Surrogate-model predictions for known or invented materials:

According to ML-HSE06 + SOC, the interface of In₀.₂₅Al₀.₇₅N with Mg₀.₁₂₅Cd₀.₁₂₅Zn₀.₇₅O (substrate: GaN(0001)) (remark: this method failed a lab check) has a valence band step from Mg₀.₁₂₅Cd₀.₁₂₅Zn₀.₇₅O to In₀.₂₅Al₀.₇₅N of -0.23 eV.

At the ML-HSE06 + SOC level, the interface of Ge with InAs₀.₈₇₅Sb₀.₁₂₅ (substrate: In₀.₃₁₂₅Al₀.₆₈₇₅Sb(110)) (remark: this method failed a lab check) shows a valence band step from InAs₀.₈₇₅Sb₀.₁₂₅ to Ge of 0.61 eV.

According to ML-HSE06 + SOC, the interface of In₀.₂₅Ga₀.₇₅Sb with In₀.₆₂₅Ga₀.₃₇₅As (substrate: InAs(001)) (remark: this method failed a lab check) has a valence band step from In₀.₆₂₅Ga₀.₃₇₅As to In₀.₂₅Ga₀.₇₅Sb of 0.57 eV.

At the ML-HSE06 + SOC level, AlAs0.8125Sb0.1875/Al0.75Ga0.25Sb on InP(001) (remark: this method failed a lab check) shows a valence band step from Al₀.₇₅Ga₀.₂₅Sb to AlAs₀.₈₁₂₅Sb₀.₁₈₇₅ of -0.79 eV.